These calculated values have been blurred a little, so none is exact.

We consider the copper interstitial defect at the interface formed by Si0.75Ge0.25 on the (001) face of silicon (incorporated dose: 1.69x10^14 at/cm2) (remark: the alloy is an ordered stand-in), for which the approximate HSE segregation energy (from the interior of Si) is about 0.00 eV.
This section concerns aluminum replacing germanium or silicon at the interface of Si0.5Ge0.5 grown on (001)-oriented germanium (incorporated dose: 1.55x10^14 at/cm2) (remark: the alloy is an ordered stand-in), whose segregation energy (from the interior of Ge) in approximate HSE is about 0.04 eV.
In the case of S substituting for Ge or Si at the Si0.5Ge0.5/Si(111) heterointerface (incorporated dose: 0.65x10^14 at/cm2) (remark: the alloy is an ordered stand-in), the segregation energy (from the interior of Si) from approximate r²SCAN is about 0.05 eV.
Note on Sn in place of Al or Ga at the interface of AlN on GaN(0001) (2.85×10¹⁴ per cm²): segregation energy (from the interior of AlN) with approximate r²SCAN is about -0.33 eV.
In the case of B_Al or B_Ga at the Al0.5Ga0.5As/GaAs(001) interface (incorporated dose: 1.56x10^14 at/cm2), the segregation energy (from the interior of GaAs) from approximate HSE is about 0.0 eV.
For reference, the approximate r²SCAN segregation energy (from the interior of Si0.5Ge0.5) for the hydrogen interstitial defect at the interface formed by Si0.5Ge0.5 on the (001) face of germanium (incorporated dose: 1.55x10^14 at/cm2) (remark: the alloy is an ordered stand-in) is 0.1 eV.
Q: What is the approximate r²SCAN segregation energy (from the interior of Si) for substitutional Pb on Ge or Si sites at the Ge/Si(001) interface (incorporated dose: 0.84x10^14 at/cm2)? A: about -0.04 eV.
For Ge on (001)-oriented Si0.25Ge0.75 with Zn occupying Ge or Si lattice sites at the interface (incorporated dose: 1.59x10^14 at/cm2) (remark: the alloy is an ordered stand-in), the segregation energy (from the interior of Ge) expected from approximate HSE is 0.1 eV.
Within approximate r²SCAN, the segregation energy (from the interior of Ge) for interstitial Na at the Ge/Si(001) interface (incorporated dose: 0.84x10^14 at/cm2) comes to -0.11 eV.
What does approximate r²SCAN give for the segregation energy (from the interior of Si0.5Ge0.5) of In substituting for Ge or Si at the Si0.5Ge0.5/Si(001) heterointerface (incorporated dose: 1.69x10^14 at/cm2) (remark: the alloy is an ordered stand-in)? 0.0 eV.
The short answer is that the approximate HSE segregation energy (from the interior of Si) for Ga substituting for Ge or Si at the Si0.75Ge0.25/Si(001) heterointerface (incorporated dose: 1.69x10^14 at/cm2) (remark: the alloy is an ordered stand-in) is -0.2 eV.
The value we adopt for the approximate HSE segregation energy (from the interior of In0.5Ga0.5As) of Ge replacing Al, Ga or In at the interface of In0.5Al0.5As grown on (001) In0.5Ga0.5As (incorporated dose: 1.44x10^14 at/cm2) is about -0.03 eV.
Q: What is the approximate HSE segregation energy (from the interior of GaN) for P replacing N at the interface between Al0.25Ga0.75N and the GaN(0001) substrate (incorporated dose: 2.85x10^14 at/cm2)? A: -0.06 eV.
The approximate HSE prediction for the segregation energy (from the interior of Si) of substitutional Ga on Ge or Si sites at the Ge/Si(001) interface (incorporated dose: 1.69x10^14 at/cm2) is -0.6 eV.
The entry for thallium occupying the silicon site at the interface of GaP grown on (001)-oriented silicon (incorporated dose: 1.69x10^14 at/cm2) records the approximate r²SCAN segregation energy (from the interior of Si) as -0.66 eV.
The segregation energy (from the interior of Al0.5Ga0.5As) for Be_Al or Be_Ga at the Al0.5Ga0.5As/GaAs(001) interface (incorporated dose: 1.56x10^14 at/cm2), according to approximate HSE, is about -0.10 eV.
The approximate r²SCAN data give the segregation energy (from the interior of GaN) for Zn_Ga or Zn_In at the In0.25Ga0.75N/GaN(0001) interface (incorporated dose: 2.85x10^14 at/cm2) as -0.1 eV.
The entry for selenium replacing germanium or silicon at the interface of Si0.5Ge0.5 grown on (001)-oriented germanium (incorporated dose: 1.55x10^14 at/cm2) (remark: the alloy is an ordered stand-in) records the approximate HSE segregation energy (from the interior of Ge) as about -0.20 eV.
